BaLaAlTiO6 (Pmn2_1, orthorhombic) | ML-r²SCAN | vibrational free energy F_vib at T = 100 K 62.1 meV/atom
Li6CaCeO6 (P-31c, trigonal) | ML-r2SCAN shifted to the HSE06 gap | photon energy at which the direct absorption coefficient reaches 1 μm⁻¹ 4.71 eV